Rough figures, taken from calculations and perturbed at random.

Next is substitutional Mg on the Al or Ga site at the Al0.5Ga0.5As/GaAs(001) heterointerface (1.56×10¹⁴ per cm²), where approximate HSE puts the energy relative to the main interface site (in place of Ga, in the interior of Al0.5Ga0.5As) at about -0.01 eV.
For reference, the approximate HSE energy relative to the main interface site (in place of Si, in the interior of Si) for Mg in place of Ge or Si at the interface of Ge on Si(111) (1.95×10¹⁴ per cm²) is 0.95 eV.
The approximate r²SCAN prediction for the energy relative to the main interface site (in place of Ge, in the third atomic layer of Ge) of bismuth replacing germanium or silicon at the interface of Si0.5Ge0.5 grown on (001)-oriented germanium (1.55×10¹⁴ per cm²) (remark: the alloy is an ordered stand-in) is about 0.06 eV.
The approximate r²SCAN functional places the energy relative to the main interface site (in place of Ge, in the second atomic layer of Ge) for Sb in place of Ge at the interface of GaAs on Ge(001) (1.55×10¹⁴ per cm²) at about 0.0 eV.
Method: approximate r²SCAN; property: energy relative to the main interface site (in place of Ge, in the first atomic layer of Ge); structure: Tl in place of Ge or Si at the interface of Ge on Si(110) (1.59×10¹⁴ per cm²); value: 0.1 eV.
Entry for Bi substituting for Ge or Si at the interface of Ge grown on Si0.25Ge0.75(001) (1.59×10¹⁴ per cm²) (remark: the alloy is an ordered stand-in): approximate r²SCAN energy relative to the main interface site (in place of Ge, in the interior of Si0.25Ge0.75) = about 0.05 eV.
Within approximate r²SCAN, the energy relative to the main interface site (in place of Ga, in the first atomic layer of Al0.5Ga0.5As) for Mn in place of Al or Ga at the interface of Al0.5Ga0.5As on GaAs(001) (1.56×10¹⁴ per cm²) comes to about 0.1 eV.
The approximate r²SCAN result for the energy relative to the main interface site (in place of Ge, in the interior of Si0.5Ge0.5) of Ga in place of Ge or Si at the interface of Si0.5Ge0.5 on Ge(001) (1.55×10¹⁴ per cm²) (remark: the alloy is an ordered stand-in) is 0.22 eV.
Here the energy relative to the main interface site (in place of Ge, in the second atomic layer of Si0.5Ge0.5) for Mg incorporated on Ge or Si sites at the boundary between the Si0.5Ge0.5 layer and the underlying Si(001) (1.69×10¹⁴ per cm²) (remark: the alloy is an ordered stand-in) is given by approximate r²SCAN as 0.1 eV.
For F_i at the Si0.5Ge0.5/Si(110) heterointerface (1.19×10¹⁴ per cm²) (remark: the alloy is an ordered stand-in), the approximate HSE energy relative to the main interface site (as an interstitial, in the interior of Si) is about 0.08 eV.
For Ga in place of Ge or Si at the interface of Ge on Si0.25Ge0.75(001) (1.59×10¹⁴ per cm²) (remark: the alloy is an ordered stand-in), we find the approximate HSE energy relative to the main interface site (in place of Ge, in the second atomic layer of Ge) to be about 0.01 eV.
In approximate HSE, the energy relative to the main interface site (in place of Si, in the third atomic layer of Si) associated with Sb in place of Ge or Si at the interface of Ge on Si(110) (1.59×10¹⁴ per cm²) is about -0.01 eV.
Applied to Sn in place of Ga or In at the interface of In0.25Ga0.75As on GaAs(001) (1.56×10¹⁴ per cm²), approximate r²SCAN gives the energy relative to the main interface site (in place of Ga, in the interior of In0.25Ga0.75As) as -0.06 eV.
Going by approximate HSE, the energy relative to the main interface site (in place of Si, in the interior of Si) for Mg incorporated on Ge or Si sites at the boundary between the Si0.75Ge0.25 layer and the underlying Si(001) (1.69×10¹⁴ per cm²) (remark: the alloy is an ordered stand-in) should be 0.32 eV.
The short answer is that the approximate r²SCAN energy relative to the main interface site (in place of Ga, in the fifth atomic layer of GaN) for substitutional Cd on the Ga or In site at the In0.25Ga0.75N/GaN(0001) heterointerface (2.85×10¹⁴ per cm²) (remark: a nearly equal site gives another shift) is 0.19 eV.
The predicted energy relative to the main interface site (as an interstitial, in the interface) for Cl_i at the In0.5Ga0.5P/GaAs(001) heterointerface (1.56×10¹⁴ per cm²), using approximate r²SCAN, is 0.1 eV.
With the approximate HSE functional, the energy relative to the main interface site (as an interstitial, in the interior of In0.5Al0.5P) for H_i at the In0.5Al0.5P/In0.5Ga0.5P(001) heterointerface (1.55×10¹⁴ per cm²) works out to about 0.02 eV.
